# Properties predicted by machine learning for real and hypothetical materials (not first-principles results)

Within ML-r2SCAN, Ca5InSb3N5 (#221) (remark: without LO-TO splitting) is found to have a highest Γ-point phonon frequency of 634 1/cm.

Within ML-HSE06 + SOC, an InxGa1−xAs (x = 0.1875)/GaAs heterostructure grown on GaAs(110) (remark: this method failed a lab check) is found to have a valence band offset ΔE_v (positive if lower in GaAs) of 0.11 eV.

RuAl(110) on TiSi(110) (FeB structure) was studied in ML-r2SCAN+rVV10 (remark: this method failed a lab check), where its interfacial cleavage energy equals 3.66 J m-2.

V3Rh on Ga2AsP(001) was studied in ML-r2SCAN, where its interface energy per unit area equals 0.71 J m-2.

Antisite S on the Al sublattice (SAl) in ordered AgAlSe0.5S1.5 (#5) (at the defect's most favorable μ limit) was studied in ML-r2SCAN with HSE06 band edges (remark: further charges may be stable), where its formation energy ΔE_f with the Fermi level at the center of the bandgap equals 3.14 eV.

Within ML-r2SCAN+rVV10 with HSE06 band edges, I-42d CuAlSe2(101)/Pca2_1 HfO2(110), lattice match 2 is found to have a valence band offset ΔE_v (positive if lower in HfO2) of 3.31 eV.

Within ML-r2SCAN, Cd3Si8P14 (#14) is found to have an optical dielectric constant of 10.7.

TiPt9Al2 (#123) was studied in ML-r2SCAN, where its E_f equals -0.82 eV/atom.

Within ML-r2SCAN, the (001) face of IrMgSn2 (#123) is found to have a WF of 3.95 eV.

Within ML-PBEsol, the (010) face of CrRe12Si3Ge2Ru6 (#6) is found to have a WF of 4.82 eV.

Cl on S's site in FeAsS (P21/c) was studied in ML-r2SCAN with HSE06 band edges (remark: further charges may be stable), where its E(0/+1) - E_VBM equals 0.63 eV.

Within ML-r2SCAN, melt-quenched amorphous Al-Mo-Y-Zr (26 at.% Mo, 22 at.% Y and 18 at.% Zr, balance Al) (remark: a learned potential made the glass) is found to have a mass density ρ_m of 5.61 g cm⁻³.